Machine-learning estimates, not calculations

Task: estimate the ML-estimated r2SCAN+rVV10 result for an Im-3m W(111)/Fm-3m InTe(111) stack.
Answer: interfacial work of separation 2.75 J/m^2

Task: estimate the ML-estimated r2SCAN+rVV10 result for an Im-3m Mo(111)/I4/mmm Y2BiO2(101) stack.
Answer: interfacial work of separation 2.1 J/m^2

Task: estimate the ML-estimated r2SCAN+rVV10 result for P-3m1 PtS2(0001) on Fd-3m ZnFe2O4(111).
Answer: interfacial work of separation 0.4 J/m^2

Task: estimate the ML-estimated r2SCAN+rVV10 result for a Pbam PbZrO3(100)/F-43m TiPtGe(110) stack.
Answer: interfacial work of separation 1.45 J/m^2

Q: What does ML-estimated r2SCAN+rVV10 give for a Pm-3m FeNi3(111)/Fd-3m ZnGa2O4(100) stack (remark: this method failed a lab check: work of separation)?
A: The interfacial work of separation is 2.23 J/m^2.

Q: What does ML-estimated r2SCAN+rVV10 give for Ag(001) on MoN-ended MoN(11−20) (δ-MoN structure) (remark: this method has passed no lab check, and failed one on pairs that react)?
A: The interfacial work of separation is 2.24 J/m^2.

Task: estimate the ML-estimated r2SCAN+rVV10 result for a Pnma Ru2Si(100)/Fm-3m Rh(100) stack.
Answer: interfacial work of separation 4.73 J/m^2

Task: estimate the ML-estimated r2SCAN+rVV10 result for a Pm-3m ScAl3(100)/Pnma IrSi(101) stack.
Answer: interfacial work of separation 3.11 J/m^2